Machine-learning estimates for real and hypothetical materials (not simulated directly).

With ML-r²SCAN+rVV10 with HSE06 band edges, we obtain for Pd(001) on C(001) (diamond structure) an electron barrier of 4.5 eV. With ML-r²SCAN+rVV10 with HSE06 band edges, we obtain for Sn(100) on La2SiO5(100) (X1 oxyorthosilicate structure) an electron barrier of 2.6 eV. Calculations on Rh(001) on WO3(010) (monoclinic tungsten trioxide structure) with ML-r²SCAN+rVV10 with HSE06 band edges yield an electron barrier of 0.0 eV. With ML-r²SCAN+rVV10 with HSE06 band edges, we obtain for Rh(111)/fluorite-type SrF$_2$(111) an electron barrier of 3.9 eV. Calculations on NiAl(110) on HfGeO4(001) (scheelite structure) with ML-r²SCAN+rVV10 with HSE06 band edges yield an electron barrier of 1.7 eV. With ML-r²SCAN+rVV10 with HSE06 band edges, we obtain for Pt(001) on Na2O(111) (antifluorite structure) an electron barrier of 2.6 eV. Calculations on Zr(0001)/B-type pentoxide-type Ta$_2$O$_5$(100) with ML-r²SCAN+rVV10 with HSE06 band edges yield an electron barrier of 0.7 eV. With ML-r²SCAN+rVV10 with HSE06 band edges, we obtain for AgMg(110)/scheelite-type SrMoO$_4$(112) an electron barrier of 0.6 eV. Calculations on CoAl(110)/spinel-type MgAl$_2$O$_4$(001) with ML-r²SCAN+rVV10 with HSE06 band edges yield an electron barrier of 3.4 eV. With ML-r²SCAN+rVV10 with HSE06 band edges, we obtain for Ru(0001)/rutile-type MgF$_2$(101) an electron barrier of 3.4 eV. Calculations on Rh(111)/ilmenite-type ZnTiO$_3$(10$\bar{1}$4) with ML-r²SCAN+rVV10 with HSE06 band edges yield an electron barrier of 1.8 eV. Calculations on W(110)/litharge-type SnO(001) with ML-r²SCAN+rVV10 with HSE06 band edges yield an electron barrier of -0.1 eV. Calculations on Al(111)/scheelite-type SrMoO$_4$(001) with ML-r²SCAN+rVV10 with HSE06 band edges yield an electron barrier of 0.6 eV. With ML-r²SCAN+rVV10 with HSE06 band edges, we obtain for CoAl(110) on LaInO3(001) (orthorhombic perovskite structure) an electron barrier of 1.3 eV. Calculations on Rh(111)/fluorite-type PbF$_2$(110) with ML-r²SCAN+rVV10 with HSE06 band edges yield an electron barrier of 2.7 eV. Calculations on Al(001)/ZrO$_2$(110) (polar orthorhombic hafnia type) with ML-r²SCAN+rVV10 with HSE06 band edges yield an electron barrier of 1.3 eV.